At the ML-r²SCAN+rVV10 with HSE06 band edges level, the nickel monosilicide (001)/barium ditelluride (112) contact (remark: this method failed a lab check) shows an n-type Schottky barrier height of 0.74 eV. According to ML-r²SCAN+rVV10 with HSE06 band edges, the SrSn(111)/neodymium diselenide (100) contact (remark: this method failed a lab check; 4f levels left out) has an n-type Schottky barrier height of -0.30 eV.